Estimates, from a fitted model

Columns: ML-estimated fundamental band gap [eV]; ML-estimated volume per atom [Å³ per atom]
Ba1.98Sr0.02V2ZnO8 | 3.46, 15.30
Ca(NNa2)2 | 1.44, 18.56
Sm3WBr3O6 | 3.32, 16.47
Gd2SnO5 | 4.59, 14.29
Ba2PrYTe5 | 1.30, 36.5
PSb | 0.82, 23.9
CsHoTe3O8 | 3.47, 17.89
Rb2Ca3(B4O7)4 | 5.71, 11.49